These calculated values have been blurred a little, so none is exact

Within approximate HSE06, an extra, interstitial fluorine atom in monoclinic HfO2 (remark: the host may rearrange around F_i(0); F_i can rearrange into a lower defect) is found to have a transition level below conduction band (0/-1) of 4.88 eV.

A single Cl atom replacing O in the first coordination shell of the Zr vacancy in monoclinic ZrO2 was studied in approximate HSE06 (remark: Cl_O–v_Zr can rearrange into a lower defect; the host may rearrange around v_Zr(-2); v_Zr can rearrange into a lower defect), where its complex binding energy, Cl_O(+1) + v_Zr(-2) → Cl_O–v_Zr(-1) equals 3.65 eV.

The Ca_Ga-Mg_Ga complex in beta-Ga2O3 (C2/m) was studied in approximate HSE06, where its reaction energy gain for Ca_Ga(-1) + Mg_Ga(0) → Ca_Ga–Mg_Ga(-1) equals 0.27 eV.

Interstitially diffusing Al, q = +3 in GaN (P63mc) (wurtzite) was studied in approximate r2SCAN, where its migration energy (within the (0 0 1) plane) equals 1.08 eV.

Within approximate HSE06, F on the C site paired with Ge at a Si site in 4H-SiC is found to have an energy of the +3/+1 transition above the valence band top of 0.52 eV.

Within approximate HSE06, a complex of a Mg_Hf substitution and a missing oxygen atom in HfZrO4 (Pc) (an ordered alloy) is found to have an association energy for Mg_Hf(-2) + v_O(+2) → Mg_Hf–v_O(0) of 1.78 eV.

C substituting for B next to the Mg-on-B substitution in h-BN was studied in approximate HSE06, where its neutral-state association energy equals 3.53 eV.

Within approximate r2SCAN, Sn atom at an interstitial site with charge +2 in Si3N4 (P63/m) (β-phase) is found to have a migration enthalpy (along [0 0 1]) of 0.38 eV.

Within approximate HSE06, a Ge atom occupying a Si site next to Ge in place of one Si atom in α-quartz SiO2 (remark: Ge_Si–Ge_Si(-2) has rearranged away from the named sites; some electrons of Ge_Si–Ge_Si(-2) may be the host's own; the host may rearrange around Ge_Si–Ge_Si(-2)) is found to have a binding energy for Ge_Si(-1) + Ge_Si(-1) → Ge_Si–Ge_Si(-2) of 0.72 eV.

Within approximate r2SCAN, interstitial Co diffusion in In2O3 (Ia-3) (bixbyite, charge +3) (remark: At the highest saddle the closed shell isn't the lowest electronic state; If the spin changes on the way, to 2 unpaired electrons, the barrier in r2SCAN in the smaller cell could be as low as 1.27 eV; If the spin changes on the way, to 4 unpaired electrons, the barrier in r2SCAN could be as low as 1.04 eV; If the spin changes on the way, to 4 unpaired electrons, the barrier in HSE06 could be as low as 0.83 eV) is found to have a long-range migration barrier (in all three dimensions) of 2.39 eV.